Machine-learning estimates, not calculations

We ran ML-predicted r2SCAN+rVV10 on P63/mmc Ti2InN(0001) on P63/mmc Zr(10-11) and found that its interfacial work of separation is 3.86 J/m2.
When the interface between Ir(111) and matlockite-structured BiOCl(001) is calculated with ML-predicted r2SCAN+rVV10 (remark: this method failed a lab check: a work of adhesion's change between two substrates), the interfacial work of separation is 0.43 J/m2.
When trigonal Ti2O(10-10) on top of cubic AuZn(110) is calculated with ML-predicted r2SCAN+rVV10, the interfacial work of separation is 3.71 J/m2.
When D022 NbGa3(101) on top of WC-type ZrTe(11-20) is calculated with ML-predicted r2SCAN+rVV10, the interfacial work of separation is 2.08 J/m2.
When P4/mmm BaNb4O6(001) on Im-3m Cr(100) is calculated with ML-predicted r2SCAN+rVV10, the interfacial work of separation is 2.86 J/m2.
When half-Heusler HoNiSb(110) on top of hexagonal InN(11-20) is calculated with ML-predicted r2SCAN+rVV10, the interfacial work of separation is 1.87 J/m2.
When NiAs-type RhTe(10-10) on top of CrB-type NiB(010) is calculated with ML-predicted r2SCAN+rVV10, the interfacial work of separation is 1.23 J/m2.
We ran ML-predicted r2SCAN+rVV10 on monoclinic Sr2Ru3O10(10-1) on top of cubic Si(110) (remark: this method failed a lab check: work of separation) and found that its interfacial work of separation is 3.42 J/m2.